Machine-learning estimates, not calculations

Q: What does ML-predicted HSE06 give for Te on C's site next to interstitial N in diamond?
A: The binding energy of the pair in charge state 0 is 2.57 eV.